At the ML-r2SCAN+rVV10 level, cubic PbTiO3(100) on top of tetragonal La2O2Te(103) (remark: this method failed a lab check) shows a work of separation of 1.6 J/m².
According to ML-r2SCAN+rVV10, tetragonal Mg2NF(001) on top of orthorhombic V2MoO8(010) (remark: this method failed a lab check) has a work of separation of 1.7 J/m².
At the ML-r2SCAN+rVV10 level, R-3m CuCrO2(1-102) on Cmcm NiB(010) (remark: this method failed a lab check) shows a work of separation of 1.5 J/m².
At the ML-r2SCAN+rVV10 level, R-3m CdCN2(01-12) on Pm-3m ScPt3(100), fit 2 (remark: this method failed a lab check) shows a work of separation of 1.8 J/m².
At the ML-r2SCAN+rVV10 level, cubic GeTe(100) on top of cubic Nb3Ge(100) (remark: this method failed a lab check) shows a work of separation of 2.6 J/m².
According to ML-r2SCAN+rVV10, cubic AlSb(110) on top of orthorhombic YAlO3(100) (remark: this method failed a lab check) has a work of separation of 1.0 J/m².
According to ML-r2SCAN+rVV10, cubic PbTe(100) on top of orthorhombic ZrO2(100) (remark: this method failed a lab check) has a work of separation of 0.5 J/m².
At the ML-r2SCAN+rVV10 level, hexagonal Hf5Si3(0001) on top of cubic CoS2(100) (remark: this method failed a lab check) shows a work of separation of 3.5 J/m².